RbTeOF5 [P1] | ML-r2SCAN | K0: 14.9 GPa
Ru (0001) on a KBr (110) (rock salt structure) substrate | ML-r²SCAN+rVV10 with HSE06 band edges | φBn: 2.08 eV
Cu3Sn (100)/SrO2 (001) stack | ML-r²SCAN+rVV10 (remark: this method failed a lab check) | W_sep: 1.12 J/m^2
FeZnSn2 [P2_1] | ML-r²SCAN, quasi-harmonic to first order | average linear CTE at 300 K (r2SCAN): 19.8 ppm/°C
Mg [I4/mmm], dilute Fe solute | ML-r2SCAN | impurity solution energy relative to its pure element: 0.98 eV
K2BaSb2O7 [R-3] | ML-HSE06 | estimated Eg: 3.97 eV
SrNa6F8 [R-3] | ML-r2SCAN | εs: 6.28
non-crystalline HfO2-Na2O-La2O3-SiO2 (molar ratio 59.4:18.1:11:11.6) | ML-r2SCAN (remark: a learned potential made the glass) | static k value: 15.4
pseudobrookite-type Sc2TiO5 | ML-r2SCAN | electronic contribution to the dielectric constant from r2SCAN: 4.44
YScO3/SrSnO3 on AgNbO3(001) | an ML model of a dielectric-dependent hybrid+SOC (remark: this method failed a lab check) | conduction band offset ΔEc (positive if lower in the first layer): -2.95 eV
1L MoS2 with an amorphous Tb2O3 overlayer | ML-r²SCAN with hybrid band edges (remark: a learned potential made the glass; this method failed a lab check; 4f levels left out) | electron barrier height: 3.25 eV
TiNbZn4(011) [Pmmn] | ML-r2SCAN | work function Φ: 4.36 eV
Pr8Lu8Te21S3 [Pnma] | ML-r2SCAN | CBM effective mass: 0.59 mₑ
β-Al0.75Ga1.25O3/β-Al1.5In0.5O3 on β-Al0.5Ga1.5O3(001) | an ML model of a dielectric-dependent hybrid+SOC (remark: this method failed a lab check) | valence band offset ΔEv (positive if lower in the second layer): 0.14 eV
monolayer SnS on Pd(110) | ML-r²SCAN+rVV10 | unrelaxed work of separation W_sep: 3.01 J/m^2
K (110)/Y2C (0001) stack | ML-r²SCAN+rVV10 (remark: this method failed a lab check) | W_sep: 0.72 J/m^2